formula; symmetry; method; energy of formation [eV per atom]
orthorhombic Rh2MgB; Pmma; ML-DFT (r2SCAN); -0.5